Machine-learning estimates, not calculations

Task: estimate the ML-estimated r2SCAN+rVV10 result for TiAlN2(110) (P4/mmm) [rock salt (100)] deposited on CuAlO2(10-10) (P6_3/mmc) (remark: this method failed a lab check: work of separation).
Answer: ideal work of separation (W_sep) 1.57 J m⁻²

Task: estimate the ML-estimated r2SCAN+rVV10 result for Pm-3m RuAl(100) on P63/mmc NbSe2(0001).
Answer: ideal work of separation (W_sep) 2.73 J m⁻²

Q: What does ML-estimated r2SCAN+rVV10 give for a La(111) coating on Zr-terminated orthorhombic perovskite-structured SrZrO3(101) (remark: this method failed a lab check: a work of adhesion's change between two substrates)?
A: The separation work is 1.71 J m⁻².

Task: estimate the ML-estimated r2SCAN+rVV10 result for YSi2(11-20) (P6/mmm) deposited on NbSe2(0001) (P6_3/mmc).
Answer: ideal work of separation (W_sep) 0.87 J m⁻²

Q: What does ML-estimated r2SCAN+rVV10 give for V3Ge(111) (Pm-3n) deposited on Fe2O3(0001) (R-3c) (remark: this method failed a lab check: work of separation)?
A: The ideal work of separation (W_sep) is 3.49 J m⁻².

Task: estimate the ML-estimated r2SCAN+rVV10 result for Ir(001) on C(110) (diamond structure) (remark: this method failed its lab check).
Answer: separation work 4.91 J m⁻²

Q: What does ML-estimated r2SCAN+rVV10 give for TaIr3(100) (Pm-3m) deposited on AlNbO4(001) (C2/m) (remark: this method failed a lab check: work of separation)?
A: The ideal work of separation (W_sep) is 2.1 J m⁻².

Q: What does ML-estimated r2SCAN+rVV10 give for Nb(110) (Im-3m) deposited on ZnSiAs2(100) (I-42d) (remark: this method failed a lab check: work of separation)?
A: The ideal work of separation (W_sep) is 2.68 J m⁻².

Q: What does ML-estimated r2SCAN+rVV10 give for Pnma YAlO3(110) on P312 SrGeTeO6(0001)?
A: The ideal work of separation (W_sep) is 1.8 J m⁻².

Task: estimate the ML-estimated r2SCAN+rVV10 result for PtIn2(111) (Fm-3m) deposited on Nd2O3(01-11) (P-3m1) (remark: this method failed a lab check: work of separation).
Answer: ideal work of separation (W_sep) 0.81 J m⁻²

Task: estimate the ML-estimated r2SCAN+rVV10 result for TiAlN2(001) (P4/mmm) [rock salt (100)] deposited on PdHg(101) (P4/mmm).
Answer: ideal work of separation (W_sep) 2.28 J m⁻²

Q: What does ML-estimated r2SCAN+rVV10 give for Co2MnGa(111) (Fm-3m) deposited on MgO(100) (Fm-3m) (remark: this method failed a lab check: work of separation)?
A: The ideal work of separation (W_sep) is 1.17 J m⁻².